A fitted model's guesses for materials that may not exist (not first-principles results):

[an ML model of a learned potential] amorphous 44.1SiO2·20La2O3·17.9Ta2O5·17.9ZrO2: mass density ρm = 5.41 g/cm3
[ML-r²SCAN+rVV10] Nb(110) on top of C-terminated tungsten carbide-structured WC(0001) (remark: this method failed a lab check): separation work = 6.59 J/m^2
[ML-DFT-r2SCAN] crystalline Mo3HfC4 on amorphous Al2O3 (remark: a learned potential made the glass; this method failed a lab check): EWF = 4.08 eV
[ML-DFT-HSE06] CdLa4As4Se (11-20) [#160], from the bulk band edges: ionization potential = 4.24 eV
[ML-r²SCAN+U and HSE06] Na3Mn2TaO6 [#12]: electronic part of the relative permittivity (εel) = 3.52
[ML-r²SCAN+U] SrMn4P2Se2O18 [Pnma] (remark: without LO-TO splitting): highest Γ-point phonon frequency = 1083 cm⁻¹
[ML-DFT-r2SCAN] KSr4Mn6P7 [#25]: electronic dielectric permittivity εel (r2SCAN meta-GGA) = 8.9
[ML-DFT-r2SCAN] Ta3V10B12MoRh3 [P3m1], (0001) surface: work function Φ = 4.57 eV